A machine-learned model estimated all of the following values to approximate the stated functional; they are not calculations or measurements. Some random noise has been added.

The ML-r2SCAN meta-GGA prediction for the bulk-to-interface transfer energy (dopant energy at the best interface site minus that in the semiconductor) of the Sc_i defect placed at the HfGe-on-Si(111) interface (remark: an idealized interface) is about -1.8 eV.
Based on ML-HSE06 hybrid DFT, the complex binding energy (isolated defects minus complex) for neutral pair from neutral constituents for the C_i-V_Ge complex in zincblende SiGe (F-43m, ordered mixed crystal) is estimated at 3.8 eV.
For the binding energy of the complex for neutral defects (positive = bound) for the oxygen–sodium complex (O(Si)–Na(i)) in zincblende SiGe (F-43m, an ordered alloy), the ML-HSE06 hybrid DFT value is about 1.8 eV.
For the W(110)/rock salt-type TaN(110) interface after the addition of an amount of Cr equivalent to 1/2 ML (remark: not checked against measurements), we find the ML-r2SCAN meta-GGA work of separation (relaxed separated slabs minus the joined interface, per unit area, with the impurity on its preferred side) to be 5.3 J m-2.
Estimated pairing energy (neutral pair from neutral constituents, positive means attraction) for a F interstitial defect paired with a S interstitial defect in InP (ML-HSE06 hybrid DFT): 1.00 eV.
